a-La-Si-O-N (cation ratio La:Si = 71:29, N/(N+O) = 0.33) / an ML model of a learned potential / mass density ρm: 5.49 g/cm^3
Cd8Zn3SrS12 (P21212) / ML-DD-r²SCANH with spin-orbit coupling / predicted band gap Eg: 2.81 eV
a-Si-Sr-O-N (cation ratio Si:Sr = 91:9, N/(N+O) = 0.31) / ML-DFT (r2SCAN) (remark: a learned potential made the glass) / per-atom formation energy: -2.28 eV atom⁻¹
a-Zr0.37Ti0.24Ta0.23Y0.16Ox / ML-r²SCAN+rVV10 (remark: a learned potential made the glass) / material density: 5.83 g/cm^3
TiZnAs2O6 (Pm) / ML-DFT (r2SCAN) / static relative permittivity: 12.0
β-(Al0.375Ga0.625)2O3/β-Al0.75In0.25GaO3 heterojunction, (001) orientation, at the in-plane lattice constant of β-Al0.25In0.25Ga1.5O3 / an ML model of a dielectric-dependent hybrid + SOC (remark: this method failed a lab check) / conduction band discontinuity ΔEc (positive if higher in the second layer): -0.16 eV
RuGa3 (Pnma) / ML-DFT (r2SCAN) / compression modulus: 122 GPa
ReWC (P63mc) / ML-DFT (r2SCAN) / modulus of rigidity: 189 GPa
Im-3 IrAs3 (110)/I-42d CuAlTe2 (110) / ML-r²SCAN+rVV10 with HSE06 band edges / valence band discontinuity ΔEv (positive if higher in the film): 1.07 eV
Fd-3m NdPt2 (100)/I4/mmm Ca4Sb2O (001) / ML-r²SCAN+rVV10 (remark: this method failed a lab check) / ideal work of separation: 1.52 J/m2
Ti2MgSe4 (C2/m), (100) facet / ML-rev-vdW-DF2 / surface energy γ: 0.57 J/m2
C12H8Br2O2S (C2/c) / ML-r²SCAN+rVV10 and HSE06 / clamped-ion dielectric permittivity ε(∞): 3.15